Within ML-r2SCAN meta-GGA, Sr$_{2}$Mg$_{2}$As$_{3}$ (No. 12) (remark: without LO-TO splitting) is found to have a highest Γ-point phonon frequency of 310 1/cm.
Within ML-r2SCAN meta-GGA, KMg$_{2}$ZnCr$_{3}$S$_{8}$ (No. 62) (remark: without LO-TO splitting) is found to have a highest Γ-point phonon frequency of 396 1/cm.
ordered KBaCa$_{3}$Sb$_{0.5}$As$_{2.5}$ (No. 1) was studied in ML-r2SCAN meta-GGA (remark: without LO-TO splitting), where its highest Γ-point phonon frequency equals 225 1/cm.
Within ML-r2SCAN meta-GGA, TlRaF$_{5}$ (No. 15) (remark: without LO-TO splitting) is found to have a highest Γ-point phonon frequency of 461 1/cm.